Within ML-r2SCAN+rVV10, the Mo2AgSe4 homobilayer (remark: this method failed a lab check) is found to have a work of separation of 0.380 J/m².

the InOCl homobilayer was studied in ML-r2SCAN+rVV10 (remark: this method failed a lab check), where its work of separation equals 0.211 J/m².

bilayer PtCuP2S6 was studied in ML-r2SCAN+rVV10 (remark: this method failed a lab check), where its work of separation equals 0.280 J/m².

Within ML-r2SCAN+rVV10, bilayer CrCu2Se4 (remark: this method failed a lab check) is found to have a work of separation of 0.354 J/m².